Properties predicted by machine learning for materials that may not exist (not first-principles results):

ML-r2SCAN+rVV10 with HSE06 band edges predicts that F-43m ErNiSb(110) on Cmc21 Sr2Nb2O7(010) (remark: 4f levels left out) has a VBM of ErNiSb relative to Sr2Nb2O7 of 3.92 eV.

ML-r2SCAN+rVV10 with HSE06 band edges predicts that the OsP2(101) (Pnnm)/FeS2(100) (Pa-3) heterojunction has a VBM of OsP2 relative to FeS2 of 1.13 eV.

ML-r2SCAN+rVV10 with HSE06 band edges gives P63mc BeO(0001)B on Cmc21 Si2N2O(110) a VBM of BeO relative to Si2N2O of -2.28 eV.

ML-r2SCAN+rVV10 with HSE06 band edges predicts that the SeO2(100) (P42/mbc)/C(110) (Fd-3m) heterojunction has a VBM of SeO2 relative to C of -0.77 eV.

ML-r2SCAN+rVV10 with HSE06 band edges gives the Ga2O3(01-12) (R-3c)/Zr3GeO8(103) (I-42m) heterojunction a VBM of Ga2O3 relative to Zr3GeO8 of -0.22 eV.

ML-r2SCAN+rVV10 with HSE06 band edges gives the Bi2OS2(001) (P4/nmm)/MgB7(010) (Imma) heterojunction a VBM of Bi2OS2 relative to MgB7 of -0.36 eV.

ML-r2SCAN+rVV10 with HSE06 band edges predicts that I-42m Cu2CdSnS4(001) on P-421m BaSe3(100) has a VBM of Cu2CdSnS4 relative to BaSe3 of 0.72 eV.

ML-r2SCAN+rVV10 with HSE06 band edges predicts that Fm-3m CoO(100) on Fm-3m CaS(100) has a VBM of CoO relative to CaS of 0.49 eV.